Estimates, from a fitted model

For each compound: ML-estimated lattice parameter a [Å]; ML-estimated linear thermal expansion coefficient [×10⁻⁶ K⁻¹]; ML-estimated enthalpy of formation [eV atom⁻¹]; ML-estimated Young modulus [gigapascals]; ML-estimated coefficient of thermal conductivity [W/(m K)]
YMn2.06Zn7.338Ga4.892Al7.71 (Fd-3m): 11.64, 17, -0.24, 133, 16
Sc2Ti3CoS10 (I4/mmm, No. 139): 7.44, 14, -1.56, 84, 1.5
SbGaPd5 (Fd-3m, No. 227): 4.181, 13, -0.50, 160, 32
MgO4 (I4/mmm, No. 139): 4.477, 17, -1.07, 94, 4.9
KTlTe2O8 (P-3c1, No. 165): 7.31, 14, -1.19, 71, 2.7
Zn0.3Co0.7 (P63/mmc, No. 194): 3.384, 15, -0.06, 163, 40
LiMgCrGe (F-43m, No. 216): 5.433, 19, -0.23, 99, 4.2
In6Si2PtO9 (Fm-3m): 10.73, 9, -2.04, 152, 3.0
CaMn1.9Cd0.1As2 (I4/mmm, No. 139): 4.190, 14, -0.76, 83, 4.3
LuCu4S (F-43m, No. 216): 5.981, 15, -0.51, 119, 26
CaGa2Ge2 (P-3m1): 4.131, 15, -0.39, 90, 4.4
K4CaS3O12 (Im-3m, No. 229): 7.72, 29, -2.20, 44.5, 1.3
GaTa4Te8 (F-43m): 11.67, 12, -0.49, 71, 1.1
CaAu0.55Cu0.45As (P63/mmc): 4.294, 17, -0.84, 89, 1.9
Cu9ZrSi2 (P63/mmc, No. 194): 7.02, 14, -0.22, 183, 24
Na4CdP2 (R-3m): 5.008, 26, -0.45, 33.6, 2.1
La0.4Ba2.6Ag3O7.1 (P4/mmm, No. 123): 4.845, 15, -1.58, 97, 1.5
HoCdPO (R-3m, No. 166): 3.908, 11, -2.00, 130, 3.2
ZnS0.4O0.6 (F-43m, No. 216): 4.829, 6.6, -1.47, 104, 11
Ba0.28Cd0.72Se (P63mc, No. 186): 6.90, 10, -1.15, 44.9, 1.0
AgSr2AlTe4 (I-42m, No. 121): 8.73, 15, -1.15, 45.1, 0.66
BaPrCoS4 (I4/mmm, No. 139): 7.10, 14, -1.78, 71, 1.1
Rb0.86Co1.5V0.5F6 (Fd-3m, No. 227): 9.35, 15, -2.71, 61, 1.2
CoP0.7Sb0.3 (P63/mmc, No. 194): 4.161, 11, -0.44, 231, 22